melt-quenched amorphous W-B-O-N (cation ratio W:B = 88:12, N/(N+O) = 0.26) by ML-r²SCAN+rVV10 (remark: a learned potential made the glass) => E_form -1.9 eV per atom
melt-quenched amorphous Hf-Ca-O-N (cation ratio Hf:Ca = 88:12, N/(N+O) = 0.49) by ML-r²SCAN+rVV10 (remark: a learned potential made the glass) => E_form -2.7 eV per atom